Neural-network predictions for materials that may not exist

Calculations on Cu4GeO4 (space group I41/a) with ML-r2SCAN yield a low-frequency dielectric constant of 9.0.
Calculations on AlLiP2O7 (space group P21) with ML-HSE06 yield a low-frequency dielectric constant of 5.83.
With ML-r2SCAN, we obtain for KCaCO3Br (space group P-6m2) a low-frequency dielectric constant of 6.7.
With ML-r²SCANh, we obtain for Al9Gd2CeO18 (space group C2/c) a low-frequency dielectric constant of 12.1.
With ML-r²SCAN+U, we obtain for PdCu2O3 (space group Cccm) a low-frequency dielectric constant of 10.4.
With ML-r²SCAN+U and PBEsol+U, we obtain for FeSb2BrClO3 (space group P-1) a low-frequency dielectric constant of 16.0.
Calculations on InZnPTe (space group Pmn21) with ML-r2SCAN yield a low-frequency dielectric constant of 11.8.
Calculations on HfMn3Sr4O12 (space group R-3m) with ML-r²SCAN+U and HSE06 yield a low-frequency dielectric constant of 31.9.
Calculations on ordered Sc0.5Ga0.5N (space group Pmc21) with ML-r2SCAN yield a low-frequency dielectric constant of 12.5.
Calculations on RbTlGaAlS4 (space group C2/c) with ML-r²SCAN and r²SCAN+rVV10 yield a low-frequency dielectric constant of 14.9.
With ML-r2SCAN, we obtain for AgAsF6 (space group P-31c) a low-frequency dielectric constant of 4.81.
With ML-r²SCAN and HSE06, we obtain for In4AlTa3O15 (space group Pca21) a low-frequency dielectric constant of 30.3.